Neural-network predictions for possibly hypothetical materials (not calculations):

crystal & symmetry & theory & remark & result \\
\hline
ScCTaO$_6$ & P1 & ML-r2SCAN meta-GGA & - & lattice contribution to the static dielectric constant 10.6 \\
amorphous Lu92Si8 oxide & - & ML-r2SCAN+rVV10 & a learned potential made the glass & average coordination number of the cations 5.83 \\
Sr$_2$ZnMoO$_6$ & P-1 & ML-r2SCAN meta-GGA & - & position of the strongest infrared absorption band 448 cm-1 \\
ScBeB & P6$_3$/mmc & ML-r2SCAN meta-GGA & - & interband ε$_2$ at 1 eV 18.3 \\